Surrogate-model predictions

I4/mcm Cr5B3(001) on P42/n Zr3Si(100) / estimated r2SCAN+rVV10 / work of separation 4.52 J/m²
FeB-type ZrGe(001)/cubic MgAu(110) / estimated r2SCAN+rVV10 / work of separation 1.8 J/m²
Pd(111) on ZrN(001) (rock salt structure) / estimated r2SCAN+rVV10 (remark: this method has passed no lab check, and failed one on pairs that react) / work of separation 3.63 J/m²
Fm-3m LaS(100) on F-43m GaAs(110) / estimated r2SCAN+rVV10 (remark: this method failed a lab check: work of separation) / work of separation 1.15 J/m²
hexagonal Ti5Si3(0001)/monoclinic PbTi3O7(001) / estimated r2SCAN+rVV10 (remark: this method failed a lab check: work of separation) / work of separation 2.63 J/m²
P63/mmc Mo2GaC(10-12) on I41/amd HfSiO4(110) / estimated r2SCAN+rVV10 (remark: this method failed a lab check: work of separation) / work of separation 1.02 J/m²
Fd-3m Fe3O4(100) on P-1 Nb2Se9(001) / estimated r2SCAN+rVV10 (remark: this method failed a lab check: work of separation) / work of separation 0.78 J/m²
cubic ScNiSb(110)/cubic RbH(110) / estimated r2SCAN+rVV10 / work of separation 1.36 J/m²
B2 TbMg(100)/orthorhombic Rh2O3(100) / estimated r2SCAN+rVV10 (remark: this method failed a lab check: work of separation) / work of separation 5.24 J/m²
P4/mmm TaRu(101) on P4/nmm BaHI(001) / estimated r2SCAN+rVV10 (remark: this method failed a lab check: work of separation) / work of separation 0.7 J/m²
tetragonal CoGa3(111)/hexagonal Cd(0001) / estimated r2SCAN+rVV10 / work of separation 1.37 J/m²
Fd-3m SrPd2(111) on P-3m1 HfS2(0001) / estimated r2SCAN+rVV10 (remark: this method failed a lab check: work of separation) / work of separation 1.31 J/m²